Machine-learning estimates for real and hypothetical materials (not simulated directly)

| formula | functional | remark | result |
|---|---|---|---|
| AlAs0.9375P0.0625/In0.25Al0.125Ga0.625As on InP(001) | ML-HSE06+SOC | this method failed a lab check | hole barrier from AlAs$_{0.9375}$P$_{0.0625}$ into In$_{0.25}$Al$_{0.125}$Ga$_{0.625}$As -0.43 eV |
| junction between InGaP (81.25% In) and zinc selenide (substrate: Zn$_{0.375}$Cd$_{0.625}$Se(001)) | ML-HSE06+SOC | this method failed a lab check | hole barrier from In$_{0.8125}$Ga$_{0.1875}$P into ZnSe 0.31 eV |
| junction between gallium antimonide and InAlSb (37.5% In) (substrate: InAs(001)) | ML-HSE06+SOC | this method failed a lab check | hole barrier from GaSb into In$_{0.375}$Al$_{0.625}$Sb 0.15 eV |
| junction between aluminum phosphide and AlGaP (68.75% Al) (substrate: Zn$_{0.6875}$Mg$_{0.3125}$S(001)) | ML-HSE06+SOC | this method failed a lab check | hole barrier from AlP into Al$_{0.6875}$Ga$_{0.3125}$P -0.20 eV |
| junction between In$_{0.75}$Al$_{0.25}$As$_{0.3125}$P$_{0.125}$Sb$_{0.5625}$ and InGaSb (62.5% In) (substrate: In$_{0.4375}$Ga$_{0.5625}$Sb(001)) | ML-HSE06+SOC | this method failed a lab check | hole barrier from In$_{0.75}$Al$_{0.25}$As$_{0.3125}$P$_{0.125}$Sb$_{0.5625}$ into In$_{0.625}$Ga$_{0.375}$Sb -0.33 eV |
| Si/Al0.5625Ga0.4375As0.75P0.25 on In0.4375Ga0.5625As(001) | ML-HSE06+SOC | this method failed a lab check | hole barrier from Si into Al$_{0.5625}$Ga$_{0.4375}$As$_{0.75}$P$_{0.25}$ 0.26 eV |
| junction between germanium and SiGe (40.625% Ge) (substrate: Ge(110)) | ML-HSE06+SOC | this method failed a lab check | hole barrier from Ge into Si$_{0.59375}$Ge$_{0.40625}$ 0.36 eV |
| junction between Al$_{0.75}$Ga$_{0.25}$As$_{0.375}$Sb$_{0.625}$ and InAlP (56.25% In) (substrate: InP(001)) | ML-HSE06+SOC | this method failed a lab check | hole barrier from Al$_{0.75}$Ga$_{0.25}$As$_{0.375}$Sb$_{0.625}$ into In$_{0.5625}$Al$_{0.4375}$P 0.78 eV |
| AlP/GaAs0.625P0.375 on GaAs(001) | ML-HSE06+SOC | this method failed a lab check | hole barrier from AlP into GaAs$_{0.625}$P$_{0.375}$ -0.81 eV |
| junction between In$_{0.375}$Ga$_{0.625}$As$_{0.75}$P$_{0.25}$ and aluminum arsenide (substrate: AlAs$_{0.9375}$P$_{0.0625}$(001)) | ML-HSE06+SOC | this method failed a lab check | hole barrier from In$_{0.375}$Ga$_{0.625}$As$_{0.75}$P$_{0.25}$ into AlAs 0.59 eV |
| In0.6875Ga0.3125As/GaAs on InAs(001) | ML-HSE06+SOC | this method failed a lab check | hole barrier from In$_{0.6875}$Ga$_{0.3125}$As into GaAs -0.23 eV |
| junction between ZnCdSe (62.5% Zn) and GeSn (9.375% Sn) (substrate: InP(001)) | ML-HSE06+SOC | this method failed a lab check | hole barrier from Zn$_{0.625}$Cd$_{0.375}$Se into Ge$_{0.90625}$Sn$_{0.09375}$ -1.47 eV |
| Al0.9375Ga0.0625As0.1875P0.8125/GaAs on GaP(001) | ML-HSE06+SOC | this method failed a lab check | hole barrier from Al$_{0.9375}$Ga$_{0.0625}$As$_{0.1875}$P$_{0.8125}$ into GaAs -1.11 eV |
| junction between InGaP (50% In) and SiGe (40.625% Ge) (substrate: Ge(110)) | ML-HSE06+SOC | this method failed a lab check | hole barrier from In$_{0.5}$Ga$_{0.5}$P into Si$_{0.59375}$Ge$_{0.40625}$ -0.59 eV |
| junction between InGaSb (18.75% In) and InAlAs (56.25% In) (substrate: InP(001)) | ML-HSE06+SOC | this method failed a lab check | hole barrier from In$_{0.1875}$Ga$_{0.8125}$Sb into In$_{0.5625}$Al$_{0.4375}$As 1.18 eV |
| junction between InGaAs (75% In) and Zn$_{0.25}$Cd$_{0.625}$Mg$_{0.125}$S (substrate: In$_{0.625}$Al$_{0.375}$As(001)) | ML-HSE06+SOC | this method failed a lab check | hole barrier from In$_{0.75}$Ga$_{0.25}$As into Zn$_{0.25}$Cd$_{0.625}$Mg$_{0.125}$S 1.36 eV |
| junction between In$_{0.5}$Al$_{0.1875}$Ga$_{0.3125}$N and CdMgSe (6.25% Cd) (substrate: ZnTe(001)) | ML-HSE06+SOC | this method failed a lab check | hole barrier from In$_{0.5}$Al$_{0.1875}$Ga$_{0.3125}$N into Cd$_{0.0625}$Mg$_{0.9375}$Se 0.93 eV |
| Zn0.1875Mg0.8125S/AlAs0.3125P0.6875 on CdSe(110) | ML-HSE06+SOC | this method failed a lab check | hole barrier from Zn$_{0.1875}$Mg$_{0.8125}$S into AlAs$_{0.3125}$P$_{0.6875}$ -1.54 eV |
| junction between AlAs$_{0.0625}$P$_{0.1875}$Sb$_{0.75}$ and In$_{0.0625}$Al$_{0.4375}$Ga$_{0.5}$Sb (substrate: GaSb(001)) | ML-HSE06+SOC | this method failed a lab check | hole barrier from AlAs$_{0.0625}$P$_{0.1875}$Sb$_{0.75}$ into In$_{0.0625}$Al$_{0.4375}$Ga$_{0.5}$Sb -0.38 eV |
| junction between In$_{0.25}$Al$_{0.75}$As$_{0.125}$P$_{0.875}$ and aluminum phosphide (substrate: GaP(001)) | ML-HSE06+SOC | this method failed a lab check | hole barrier from In$_{0.25}$Al$_{0.75}$As$_{0.125}$P$_{0.875}$ into AlP 0.39 eV |
| junction between MgSTe (56.25% Te) and ZnSeTe (62.5% Te) (substrate: GaSb(001)) | ML-HSE06+SOC | this method failed a lab check | hole barrier from MgS$_{0.4375}$Te$_{0.5625}$ into ZnSe$_{0.375}$Te$_{0.625}$ -0.75 eV |
| junction between In$_{0.25}$Ga$_{0.75}$As$_{0.25}$P$_{0.75}$ and Si$_{0.625}$Ge$_{0.25}$Sn$_{0.125}$ (substrate: Ge(110)) | ML-HSE06+SOC | this method failed a lab check | hole barrier from In$_{0.25}$Ga$_{0.75}$As$_{0.25}$P$_{0.75}$ into Si$_{0.625}$Ge$_{0.25}$Sn$_{0.125}$ -0.54 eV |
| junction between SiGe (31.25% Ge) and ZnSeTe (25% Te) (substrate: GaAs(110)) | ML-HSE06+SOC | this method failed a lab check | hole barrier from Si$_{0.6875}$Ge$_{0.3125}$ into ZnSe$_{0.75}$Te$_{0.25}$ 0.65 eV |
| junction between GaAsP (56.25% P) and Al$_{0.375}$Ga$_{0.625}$As$_{0.75}$Sb$_{0.25}$ (substrate: InP(001)) | ML-HSE06+SOC | this method failed a lab check | hole barrier from GaAs$_{0.4375}$P$_{0.5625}$ into Al$_{0.375}$Ga$_{0.625}$As$_{0.75}$Sb$_{0.25}$ -0.05 eV |
| junction between AlGaAs (12.5% Al) and InGaAs (25% In) (substrate: GaAs(001)) | ML-HSE06+SOC | this method failed a lab check | hole barrier from Al$_{0.125}$Ga$_{0.875}$As into In$_{0.25}$Ga$_{0.75}$As -0.18 eV |
| Zn0.4375Cd0.5625Se/AlSb on In0.625Al0.375As(001) | ML-HSE06+SOC | this method failed a lab check | hole barrier from Zn$_{0.4375}$Cd$_{0.5625}$Se into AlSb -1.36 eV |
| junction between InAlAs (56.25% In) and InAlSb (25% In) (substrate: GaAs(001)) | ML-HSE06+SOC | this method failed a lab check | hole barrier from In$_{0.5625}$Al$_{0.4375}$As into In$_{0.25}$Al$_{0.75}$Sb -0.98 eV |
| junction between In$_{0.5625}$Ga$_{0.4375}$As$_{0.875}$P$_{0.125}$ and AlAsP (6.25% P) (substrate: In$_{0.962}$Ga$_{0.038}$P(110)) | ML-HSE06+SOC | this method failed a lab check | hole barrier from In$_{0.5625}$Ga$_{0.4375}$As$_{0.875}$P$_{0.125}$ into AlAs$_{0.9375}$P$_{0.0625}$ 0.40 eV |
| junction between GaAsSb (6.25% Sb) and In$_{0.3125}$Al$_{0.6875}$As$_{0.125}$P$_{0.875}$ (substrate: Si$_{0.0625}$Ge$_{0.9375}$(001)) | ML-HSE06+SOC | this method failed a lab check | hole barrier from GaAs$_{0.9375}$Sb$_{0.0625}$ into In$_{0.3125}$Al$_{0.6875}$As$_{0.125}$P$_{0.875}$ 0.84 eV |
| junction between In$_{0.25}$Ga$_{0.75}$As$_{0.75}$Sb$_{0.25}$ and InGaAs (62.5% In) (substrate: InP(001)) | ML-HSE06+SOC | this method failed a lab check | hole barrier from In$_{0.25}$Ga$_{0.75}$As$_{0.75}$Sb$_{0.25}$ into In$_{0.625}$Ga$_{0.375}$As 0.23 eV |
| junction between InGaAs (43.75% In) and AlAsP (18.75% P) (substrate: Ge(001)) | ML-HSE06+SOC | this method failed a lab check | hole barrier from In$_{0.4375}$Ga$_{0.5625}$As into AlAs$_{0.8125}$P$_{0.1875}$ 0.77 eV |
| junction between Hg$_{0.125}$Cd$_{0.875}$S$_{0.5625}$Te$_{0.4375}$ and AlGaAs (43.75% Al) (substrate: In$_{0.125}$Ga$_{0.875}$As(001)) | ML-HSE06+SOC | this method failed a lab check | hole barrier from Hg$_{0.125}$Cd$_{0.875}$S$_{0.5625}$Te$_{0.4375}$ into Al$_{0.4375}$Ga$_{0.5625}$As 0.01 eV |